# Properties predicted by machine learning for known or invented materials (not calculations)

ML-r²SCAN with HSE06's shift run on amorphous Hf74Nb26 oxide (remark: a learned potential made the glass; this method failed a lab check) finished: predicted Tauc optical gap = 4.36 eV
ML-r²SCAN with HSE06's shift run on non-crystalline Co₁₄Te₈₆ (remark: a learned potential made the glass; this method failed a lab check) finished: predicted Tauc optical gap = 0.69 eV
ML-r²SCAN with HSE06's shift run on non-crystalline As₁₃Te₃₆Se₅₁ (remark: a learned potential made the glass; this method failed a lab check) finished: predicted Tauc optical gap = 0.87 eV
ML-r²SCAN with HSE06's shift run on non-crystalline Ag₃₄Ta₁₄Se₅₂ (remark: a learned potential made the glass; this method failed a lab check) finished: predicted Tauc optical gap = 1.56 eV
ML-r²SCAN with HSE06's shift run on amorphous Hf46Zr34Al11Sr9 oxide (remark: a learned potential made the glass; this method failed a lab check) finished: predicted Tauc optical gap = 5.34 eV
ML-r²SCAN with HSE06's shift run on amorphous Y62B38 oxide (remark: a learned potential made the glass; this method failed a lab check) finished: predicted Tauc optical gap = 5.99 eV
ML-r²SCAN with HSE06's shift run on amorphous Fe49Al45Ba6 oxide (remark: a learned potential made the glass; this method failed a lab check) finished: predicted Tauc optical gap = 4.16 eV
ML-r²SCAN with HSE06's shift run on non-crystalline In₁₈Ge₂₃Te₆S₅₃ (remark: a learned potential made the glass; this method failed a lab check) finished: predicted Tauc optical gap = 1.45 eV
ML-r²SCAN with HSE06's shift run on non-crystalline Mg₈Te₅₉S₃₃ (remark: a learned potential made the glass; this method failed a lab check) finished: predicted Tauc optical gap = 0.68 eV
ML-r²SCAN with HSE06's shift run on amorphous Bi87Si8Mo5 oxynitride with 24% N (remark: a learned potential made the glass; this method failed a lab check) finished: predicted Tauc optical gap = 2.63 eV
ML-r²SCAN with HSE06's shift run on non-crystalline (SnO₂)₀.₆(GeO₂)₀.₂₉(WO₃)₀.₁₁ (remark: a learned potential made the glass; this method failed a lab check) finished: predicted Tauc optical gap = 3.20 eV
ML-r²SCAN with HSE06's shift run on amorphous Cu69Hf20Al11 oxide (remark: a learned potential made the glass; this method failed a lab check) finished: predicted Tauc optical gap = 3.65 eV
ML-r²SCAN with HSE06's shift run on non-crystalline (PbO)₀.₇₀₂(ZnO)₀.₂₅₁(Nb₂O₅)₀.₀₄₇ (remark: a learned potential made the glass; this method failed a lab check) finished: predicted Tauc optical gap = 2.79 eV
ML-r²SCAN with HSE06's shift run on non-crystalline Ge₁₆Sb₇₆Te₈ (remark: a learned potential made the glass; this method failed a lab check) finished: predicted Tauc optical gap = 0.27 eV
ML-r²SCAN with HSE06's shift run on non-crystalline (GeO₂)₀.₇₇₃(Al₂O₃)₀.₂₂₇ (remark: a learned potential made the glass; this method failed a lab check) finished: predicted Tauc optical gap = 4.50 eV
ML-r²SCAN with HSE06's shift run on non-crystalline (TeO₂)₀.₉₃₆(Ta₂O₅)₀.₀₆₄ (remark: a learned potential made the glass; this method failed a lab check) finished: predicted Tauc optical gap = 3.59 eV